Estimates, from a fitted model

# ML-estimated thermal conductivity [W/(m K)]; ML-estimated average atomic volume [Å³]; ML-estimated hardness [gigapascals]; ML-estimated bulk modulus K [GPa]; ML-estimated melting point [kelvins]
Cd2Ge0.14Si0.86 is 3.97 22 3.03 63 827
Al0.96Re0.04Cl3 (#12) is 1.76 23 1.65 15.4 513
ErNdSe is 7.8 27 2.30 63 1920
In2Sr3As4 is 1.50 28 3.14 46.3 1478
Sn3Ca8Ge is 0.96 31 2.04 35.8 1568
Ag5AlSb2S7 is 0.221 22 1.45 36.6 885
Ga2SSe2 (#44) is 2.01 24 3.83 43.0 1262
Pr4NCl3O3 is 1.64 19.2 4.29 78 1656
Nd3.95Eu0.05Sb3 is 2.34 30 3.13 67 2065
MgTeO3 is 2.33 13.5 5.1 63 1260
GaSiSe3 is 2.20 24 2.39 37.7 1013
FeI3 is 1.11 36 0.91 12.8 619
Y2Se3 (Ia-3) is 3.36 28 2.72 60 1912
Dy0.01Nd0.99InSb2 is 12.0 28 2.70 62 1285
CeBiSe2O is 0.82 24 2.31 71 1462
BaGeS2 is 1.28 27 1.72 35.7 1284